Estimates, from a fitted model

Columns: ML-estimated Debye temperature [kelvin]; ML-estimated energy of formation [eV/atom]; ML-estimated compression modulus [GPa]; ML-estimated volume per atom [Å^3]
Al19Hf2N6 = 512 -0.54 110 14.34
Ho3Pt4 = 221 -1.2 140 19.87
ZrLa3In5 = 215 -0.59 63 27.7
CePd2Sn = 197 -0.9 100 20.5
BaSbPd = 196 -1.0 56 29.4
Sc9O2 = 427 -1.3 80 19.43
Ta0.91Zr0.09 = 251 -0.03 180 18.59
CoNb2 = 347 -0.13 200 15.48
Sr8Dy2Al4V3Ga7 = 249 -0.37 48 25.8
cubic Ho3PSc (#221) = 251 -0.72 62 25.5
Mn0.85Fe0.15 = 418 -0.04 110 12.47
Cl0.2Br1.8O5 = 217 0.01 18 15.85
HfAs2Se6 = 173 -0.56 24 25.4
K2SrV4Co4O16 = 417 -2.2 72 13.26
MgScPt2 = 250 -1.0 150 16.45
Ca2B3 = 630 -0.36 90 15.25
tetragonal DySn2Pt2 (#139) = 185 -0.9 120 21.0
Bi2.37Fe2.63S7 = 228 -0.43 46 21.4
orthorhombic CeFe2SiC (#63) = 436 -0.52 150 13.97
ErRh2Cr2 = 288 -0.36 150 16.03
Li3HgSbS4 = 225 -0.9 31 21.3
HfSb = 254 -0.73 100 23.3
LaFePO0.93F0.07 = 361 -2.1 100 16.80
LaFePO0.96F0.04 = 362 -2.1 100 16.80
NbTbSe2 = 253 -1.4 90 21.2
BaKAs = 183 -0.9 26 35.9
BaIn2Ge2 = 224 -0.42 47 27.3
ZnCd4Ga2Te8 = 176 -0.48 36 31.4
Ta3Si2 = 408 -0.57 230 15.58
Ta5Ga2Te = 267 -0.29 170 17.71
YPt3Si = 256 -1.1 170 16.97
Y3BiTe6 = 200 -1.2 42 32.2